Estimates, from a fitted model

For each compound: ML-estimated total thermal conductivity [W m⁻¹ K⁻¹]; ML-estimated heat of formation [eV/at.]; ML-estimated mean atomic volume [Å³]
intermetallic BiRhPd: 14.2 -0.23 17.6
manganese nickel oxide MnNiO2: 9.9 -1.66 10.0
Rb2.95Na0.05KCr2O8: 1.33 -2.09 18.1
cubic samarium aluminum oxide Sm3Al5O12 (Ia-3d): 8.6 -3.65 11.1
ZrGe: 16.2 -0.92 18.6
BeSiAs2: 63 -0.29 18.7
copper cobalt tin sulfide CuCo0.4Sn1.6S4: 1.07 -0.52 20
Tm3As2ZnSiP3: 2.22 -1.09 21
sodium nickel antimonide NaNiSb: 15.2 -0.32 22
intermetallic SrAl2Pd: 26.1 -0.64 22
CuCS3: 1.95 -0.04 19.3
tetragonal Zr(NiP)2 (P4/nmm): 19.7 -0.97 13.1
Pnnm CuAs2: 15.8 -0.07 18.4